ML-BEEF-vdW, on RPBE's structures predicts that the (112) face of TaAuBe [Pnma, No. 62] has a ΔE_ads of C* (DFT, BEEF-vdW) of 1.30 eV.

ML-DFT-r2SCAN predicts that the (0001) face of Nb22V7SnS44 [P6_322, No. 182] has a ΔE_ads(CO) at the r²SCAN level of -1.50 eV.

ML-RPBE predicts that the (112) face of Ba2Ru3O8 [C2/m, No. 12] has a ΔE_H (RPBE) of -0.61 eV.

ML-BEEF-vdW, on RPBE's structures predicts that the (001) face of CrVN [P4/nmm, No. 129] has an E_ads of OH (BEEF-vdW) of -0.56 eV.

ML-RPBE predicts that the (10-10) surface of ScSr5C4N2 [P-3m1] has a ΔE_N (RPBE) of -0.33 eV.

ML-DFT-r2SCAN predicts that the (111) face of NiCuSn2 [P4/mmm, No. 123] has a ΔE_ads(H2O) at the r²SCAN level of -0.31 eV.

ML-DFT-r2SCAN predicts that the (101) face of Y2TiS5 [Pbam, No. 55] has an adsorption energy E_ads of H at the r2SCAN level of -0.21 eV.

an ML model of the study of adsorption in HSE06+D4 (starting from r²SCAN's structures) gives the (001) surface of GdIr2Si2 [I4/mmm] an adsorption energy of sulfur from HSE06 with the D4 dispersion correction of -2.56 eV.

ML-RPBE gives the (101) face of barium tellurite [Imma, No. 74] a ΔE_O (RPBE) of 2.34 eV.

ML-RPBE gives the (11-20) face of Mn4GeBi3 [P6_3/mmc, No. 194] a ΔE_F (RPBE) of -1.18 eV.

an ML model of the study of adsorption in HSE06+D4 (starting from r²SCAN's structures) predicts that the (10-1) face of MoIrSi [C2, No. 5] has a HSE06-D4 adsorption energy of CO of -2.39 eV.

ML-RPBE gives the (110) face of RbNiNbO4 [P4_322, No. 95] an adsorption energy of CO calculated with the RPBE functional of -0.53 eV.